formula & functional & remark & interface separation energy [J m⁻²] \\
\hline
AlInP₂(112) [zincblende (110)]/Se(10-10) interface & ML-r2SCAN+rVV10 & this method failed a lab check & 0.58 \\
P4/mcc NbTe4(110) on R-3m RbLuS2(0001) & ML-r2SCAN+rVV10 & this method failed a lab check & 0.37 \\
P42/mnm IrO2(110) on Pm-3m TmMg(110) & ML-r2SCAN+rVV10 & this method failed a lab check & 5.53 \\
ZrSi₂(021)/WC(10-11) interface & ML-r2SCAN+rVV10 & this method failed a lab check & 3.52 \\
Pnma YF3(101) on Cmcm FeAl6(100) & ML-r2SCAN+rVV10 & this method failed a lab check & 0.85 \\
hexagonal MoTe₂(0001)/CoCr₂O₄(111) interface & ML-r2SCAN+rVV10 & this method failed a lab check & 0.50 \\
MnO₂(110)/PbSe(110) interface & ML-r2SCAN+rVV10 & this method failed a lab check & 1.03 \\
LaCu₂(0001)/TiW(100) [bcc (100)] interface & ML-r2SCAN+rVV10 & this method failed a lab check & 3.64 \\